Estimates only: a machine-learned model predicted what each named method would give, and no value below is a calculation or measurement. Some random noise has been added.

The pairing energy for neutral pair from neutral constituents (positive means attraction) obtained with ML-HSE06 for Cl_{i}–Cr_{In} in InP is about 0.6 eV.
Going by ML-r²SCAN, the segregation energy (best interface site versus semiconductor bulk, negative values favour pile-up) for bismuth substituting for Si placed at the WGe2-on-Si (110) interface (remark: an idealized interface) should be -1.5 eV.
The ML-r²SCAN functional places the impurity-modified work of separation for the TiN (001)/BaO-terminated BaTiO3 (001) boundary decorated with 8.8 atoms of carbon per square nanometre (remark: not checked against measurements) at 0.19 J m-2.
The predicted pair binding energy (isolated defects minus complex) for neutral defects for a Li atom occupying a Si lattice site adjacent to a Mg atom occupying a Si lattice site in zinc-blende Si₀.₅Ge₀.₅ (atomically ordered alloy), using ML-HSE06, is 1.4 eV.
Note on one antimony atom in place of a host Si atom in the interfacial region of PdTe/SiGe (001) (remark: an idealized interface): segregation energy with ML-r²SCAN is about -1.2 eV.
Within ML-r2SCAN+rVV10, the interfacial work of separation for a film of Pt (111) on Al2SiO5 (101) with sulfur at a dose of 9.3e14 cm^-2 at the interface (remark: this method failed a lab check: a work of adhesion's change between two substrates) comes to 0.61 J m-2.
For a vacancy with three B on neighbouring lattice sites in diamond-cubic Ge (Fd-3m), the total binding energy (fully separated minus clustered, neutral charge states throughout) at the ML-HSE06 level of theory is 0.7 eV.
